These calculated values have been blurred a little, so none is exact

Compound; Space group; System; Functional; Binding energy (positive if they attract) (Mg_Hf(-2) + v_O(-2) → Mg_Hf–v_O(-4)) [eV]
ordered Hf0.5Zr0.5O2; Pc; vacancy-magnesium pair (V_O–Mg_Hf), an ordered alloy; approximate HSE06; -0.7